Na(110)/zircon-structured HfSiO4(101) stack by ML-r2SCAN+rVV10 with HSE06 band edges -> electron barrier 2.29 eV
Cr(110)/rock salt-structured SrO(001) stack by ML-r2SCAN+rVV10 with HSE06 band edges -> electron barrier 1.60 eV
La(111)/rock salt-structured NaF(001) stack by ML-r2SCAN+rVV10 with HSE06 band edges -> electron barrier 1.92 eV
Fe(110)/B-type pentoxide-structured Ta2O5(111) stack by ML-r2SCAN+rVV10 with HSE06 band edges -> electron barrier 0.91 eV
CuAu(101)/BN(0001) (layered boron nitride type) stack by ML-r2SCAN+rVV10 with HSE06 band edges -> electron barrier 3.53 eV
TiN(001)/B-type pentoxide-structured Nb2O5(110) stack by ML-r2SCAN+rVV10 with HSE06 band edges -> electron barrier 0.55 eV
Ag(111)/M′-fergusonite-structured YTaO4(−111) stack by ML-r2SCAN+rVV10 with HSE06 band edges -> electron barrier 1.72 eV
Co(0001)/fluorite-structured CaF2(111) stack by ML-r2SCAN+rVV10 with HSE06 band edges -> electron barrier 3.79 eV
Pt3Sn(111)/lithium metasilicate-structured Li2SiO3(100) stack by ML-r2SCAN+rVV10 with HSE06 band edges -> electron barrier 3.95 eV
Zr(0001) on ZnTiO3(0001) (ilmenite structure) by ML-r2SCAN+rVV10 with HSE06 band edges -> electron barrier 0.76 eV
CuPd(110)/orthorhombic perovskite-structured LaScO3(001) stack by ML-r2SCAN+rVV10 with HSE06 band edges -> electron barrier 2.93 eV
In(101)/scheelite-structured PbWO4(001) stack by ML-r2SCAN+rVV10 with HSE06 band edges -> electron barrier 0.95 eV
Os(0001) on ZrO2(100) (polar orthorhombic hafnia structure) by ML-r2SCAN+rVV10 with HSE06 band edges -> electron barrier 1.98 eV
Al(001)/Pb-terminated tetragonal perovskite-structured PbTiO3(100) stack by ML-r2SCAN+rVV10 with HSE06 band edges -> electron barrier 0.89 eV
Cu(001)/Ga2O3(01−12) (corundum type) stack by ML-r2SCAN+rVV10 with HSE06 band edges -> electron barrier 1.34 eV
AgMg(110)/rutile-structured MgF2(101) stack by ML-r2SCAN+rVV10 with HSE06 band edges -> electron barrier 2.31 eV
In(101)/rock salt-structured NaF(001) stack by ML-r2SCAN+rVV10 with HSE06 band edges -> electron barrier 3.41 eV
Pb(111) on CaTiO3(001) (orthorhombic perovskite structure) by ML-r2SCAN+rVV10 with HSE06 band edges -> electron barrier 0.29 eV
CuZn(110)/orthorhombic perovskite-structured YAlO3(100) stack by ML-r2SCAN+rVV10 with HSE06 band edges -> electron barrier 3.28 eV
Ag(001)/rock salt-structured LiCl(001) stack by ML-r2SCAN+rVV10 with HSE06 band edges -> electron barrier 3.64 eV
Fe(110)/fluorite-structured PbF2(110) stack by ML-r2SCAN+rVV10 with HSE06 band edges -> electron barrier 2.22 eV
Ag(111)/olivine-structured Mg2SiO4(100) stack by ML-r2SCAN+rVV10 with HSE06 band edges -> electron barrier 3.73 eV
Al(001)/rhombohedral perovskite-structured LaAlO3(10−10) stack by ML-r2SCAN+rVV10 with HSE06 band edges -> electron barrier 1.31 eV
Sb(0001)/β-YF3-structured YF3(111) stack by ML-r2SCAN+rVV10 with HSE06 band edges -> electron barrier 4.49 eV